monoclinic WC (tungsten carbide) in Pm by ML-DFT (r2SCAN) -> optical dielectric constant (imaginary part, 633 nm) 14.9